Estimates for ideal, clean interfaces

Task: estimate the ML-r²SCAN+rVV10 result for P4/mbm Nb3B2(110) on I-43m Pd16S7(110).
Answer: ideal work of separation 4.31 J m⁻²

Task: estimate the ML-r²SCAN+rVV10 result for Pm-3m FeCo(110) on Pa-3 CuS2(100).
Answer: ideal work of separation 2.68 J m⁻²

Q: What does ML-r²SCAN+rVV10 give for In(001) (I4/mmm) on top of RuAl(110) (Pm-3m)?
A: The ideal work of separation is 2.78 J m⁻².

Q: What does ML-r²SCAN+rVV10 give for InTe(100) (Fm-3m) on top of Cr(100) (Im-3m)?
A: The ideal work of separation is 1.68 J m⁻².

Task: estimate the ML-r²SCAN+rVV10 result for P63/mmc Mo2GaC(0001) on P4/nmm SnO(001) (remark: this method failed a lab check: work of separation).
Answer: ideal work of separation 2.06 J m⁻²

Q: What does ML-r²SCAN+rVV10 give for Zr5Te4(100) (I4/m) on top of LaRu2(110) (Fd-3m)?
A: The ideal work of separation is 1.78 J m⁻².

Q: What does ML-r²SCAN+rVV10 give for Cu3Sn(001) (Pmmn) on top of TaAs(101) (I41md)?
A: The ideal work of separation is 2.06 J m⁻².

Q: What does ML-r²SCAN+rVV10 give for TaN(10-10) (P-62m) on top of Tl(10-10) (P63/mmc)?
A: The ideal work of separation is 2.03 J m⁻².

Task: estimate the ML-r²SCAN+rVV10 result for HfO2(101) (P42/nmc) on top of La2O2Se(0001) (P-3m1).
Answer: ideal work of separation 1.64 J m⁻²

Q: What does ML-r²SCAN+rVV10 give for ThSe(100) (Fm-3m) on top of HoMg(100) (Pm-3m)?
A: The ideal work of separation is 1.41 J m⁻².

Q: What does ML-r²SCAN+rVV10 give for Ga(010)/SrO(001) (remark: this method failed a lab check: a work of adhesion's change between two substrates)?
A: The ideal work of separation is 0.81 J m⁻².

Task: estimate the ML-r²SCAN+rVV10 result for Zr(10-11) (P63/mmc) on top of LiGa(111) (Fd-3m).
Answer: ideal work of separation 2.04 J m⁻²

Task: estimate the ML-r²SCAN+rVV10 result for NdPt2(110) (Fd-3m) on top of Ba2MgWO6(110) (Fm-3m) (remark: this method failed a lab check: work of separation).
Answer: ideal work of separation 1.88 J m⁻²

Task: estimate the ML-r²SCAN+rVV10 result for P63/mmc MnSb(10-10) on Pnma YCuS2(100) (remark: this method failed a lab check: work of separation).
Answer: ideal work of separation 0.61 J m⁻²

Task: estimate the ML-r²SCAN+rVV10 result for Cd(0001)/MgF2(110) (remark: this method failed a lab check: a work of adhesion's change between two substrates).
Answer: ideal work of separation 0.35 J m⁻²

Task: estimate the ML-r²SCAN+rVV10 result for MgPd(100) (Pm-3m) on top of ThNiSn(110) (F-43m) (remark: this method failed a lab check: work of separation).
Answer: ideal work of separation 2.97 J m⁻²